Surrogate-model predictions

[surrogate HSE06] HfO2 (Pca21), C interstitial and substitutional Lu on the Hf site on neighbouring sites: stabilization energy of the pair in Lu_Hf(-1) + C_i(+4) → Lu_Hf–C_i(+3) = 0.99 eV